# Output of a DFT surrogate for known or invented materials

| compound | symmetry | functional | intrinsic resistivity at 300 K [μΩ-cm] |
|---|---|---|---|
| PtTa7 | P4/mmm | ML-PBEsol+SOC | 21 |
| Sc4N | Pm-3m, cubic | ML-DFT-PBEsol | 70 |
| Nb2ZrTe6 | P-31m, trigonal | ML-DFT (r2SCAN) | 129 |
| DyCr3CuPd | P6/mmm | ML-DFT (r2SCAN) | 62 |
| Nb3TaC4 | Amm2, orthorhombic | ML-DFT-PBEsol | 21 |
| LiHfAlB6 | P6mm | ML-DFT (r2SCAN) | 11 |
| In2Ag4La3 | C2/m, monoclinic | ML-DFT (r2SCAN) | 86 |
| FeInTi2O2 | Cm, monoclinic | ML-DFT (r2SCAN) | 90 |